Properties predicted by machine learning for possibly hypothetical materials (not calculations).

ML-HSE06 predicts that Ti3Hf6Rb2N12 (P4mm, tetragonal) has a predicted band-gap energy of 0.0 eV.

ML-HSE06 predicts that Ag2PbGeSe4 (C2/c) has a predicted band-gap energy of 1.3 eV.

ML-HSE06 predicts that La2YTa3O12 (C2/c) has a predicted band-gap energy of 5.8 eV.

ML-HSE06 predicts that CaB2F8 (R-3, rhombohedral) has a predicted band-gap energy of 10.3 eV.